The numbers that follow are not calculations or measurements: all are machine-learned estimates of what the specified method would give. Some random noise has been added.

Checked the ML-estimated HSE06 hybrid DFT binding energy (positive if they attract) (between neutral defects) for the ruthenium-zirconium pair (Ru_Si–Zr_i) in Si-I and got 1.9 eV.
For a defect pair of Pt on the Ge site and the Si vacancy ($\mathrm{Pt_{Ge}}$–$\mathrm{V_{Si}}$) in zincblende SiGe (F-43m, cubic, ordered mixed crystal), we find the ML-estimated HSE06 hybrid DFT binding energy (> 0 is attractive) for neutral defects to be 1.9 eV.
Modelling the InSi2V cluster in germanium with ML-estimated HSE06 hybrid DFT, one finds that the overall cluster binding energy (all species neutral, positive when more stable than the fully separated parts) is 1.4 eV.
ML-estimated HSE06 hybrid DFT puts the interstitial trapping energy for the TeV cluster in diamond cubic Si (No. 227) with an interstitial Pt atom attached (remark: all defects neutral) at 4.2 eV.
ML-estimated HSE06 hybrid DFT predicts the binding energy (positive if they attract) (between neutral defects) for the complex formed by a substitutional selenium impurity at the silicon site and a substitutional vanadium impurity at the silicon site in zincblende SiGe (ordered arrangement of the alloy atoms) to be 1.06 eV.
For reference, the ML-estimated HSE06 hybrid DFT binding energy (positive if they attract) (between neutral defects) for the scandium-manganese pair (ScSi–MnSi) in diamond cubic Si is about 1.92 eV.
As for a single F interstitial held at the GeV complex in diamond cubic silicon (Fd-3m) (remark: all defects neutral), the stepwise interstitial binding energy with ML-estimated HSE06 hybrid DFT comes out at 2.5 eV.
The ML-estimated HSE06 hybrid DFT functional places the E_bind for neutral defects (positive if bound) for substitutional oxygen next to substitutional bismuth (O_Ge–Bi_Ge) in diamond-cubic Ge at about 1.1 eV.
Question: For vanadium on Si's site next to interstitial Sc in diamond cubic Si (Fd-3m), what is the association energy for neutral pair from neutral constituents (positive = bound) in ML-estimated HSE06 hybrid DFT? Answer: 1.6 eV.
In ML-estimated HSE06 hybrid DFT, the stepwise interstitial binding energy associated with a vacant site bordered by four P in substitutional positions in Ge with the O interstitial attached (remark: all defects neutral) is 1.42 eV.
[ML-estimated HSE06 hybrid DFT] The complex binding energy (neutral pair from neutral constituents, positive means attraction) for Sc on a lattice site complexed with Co at an interstitial site in Si (elemental silicon) is 1.7 eV.
For the binding energy (positive if they attract) (between neutral defects) for a defect pair of platinum at an interstitial site and substitutional germanium in elemental silicon, the ML-estimated HSE06 hybrid DFT value is about -0.2 eV.
[ML-estimated HSE06 hybrid DFT] The interstitial binding energy (relative to the existing neutral cluster and a distant neutral interstitial, positive if bound) for germanium containing interstitial S attached to the vacancy-centred C4V cluster is about 2.6 eV.
The vacancy-dopant cluster binding energy (amount by which the neutral cluster lies below all its isolated neutral parts) for the dopant-decorated vacancy SnSb3V in α-Ge, according to ML-estimated HSE06 hybrid DFT, is about 4.9 eV.
System: the Be-Se pair (BeSi–SeSi) in Si-I; functional: ML-estimated HSE06 hybrid DFT; binding energy (positive if they attract) (between neutral defects): 2.7 eV.
